- tetragonal Ba2NiPtN [P4/mmm]: ML-r²SCAN predicted band gap 0.00 eV
- trigonal Ti3Au4B2 [P-3m1]: ML-r²SCAN predicted band gap 0.00 eV
- hexagonal Hf4MnTlGa2 [P63/mcm]: ML-r²SCAN predicted band gap 0.00 eV
- monoclinic La14Al3Si7C9 [P21/m]: ML-r²SCAN predicted band gap 0.00 eV